Estimated by a model fitted to DFT

* zinc-blende SiC, Cl_C-P_C pair: ML-predicted HSE06 (remark: shallow levels aren't counted) E(+2/+1) − E_VBM 2.07 eV
* m-HfO2, C_O substitution next to substitutional Cu on the Hf sublattice: surrogate HSE06 (remark: shallow levels aren't counted) transition level above valence band (0/-1) 3.66 eV
* cubic GaAs, P atom occupying a Ga site next to interstitial Fe: estimated HSE06 (remark: shallow levels aren't counted) energy of the +2/+1 transition above the valence band top 0.55 eV
* InGaZnO4 in P2/m, single Si atom replacing In as a nearest neighbour of P at a site normally held by Zn, an ordered alloy: estimated HSE06 (remark: shallow levels aren't counted) (+4/+2) level measured from the valence band maximum 2.13 eV